Neural-network predictions

| Formula | Symmetry | Functional | Predicted band gap [eV] |
|---|---|---|---|
| orthorhombic CuAu6Ag5 | #65 | ML-DFT (r2SCAN) | 0.0 |